Task: estimate the ML-r2SCAN+rVV10 result for amorphous Se0.41Te0.27W0.2Si0.12 (remark: a learned potential made the glass).
Answer: density 5.60 g/cm³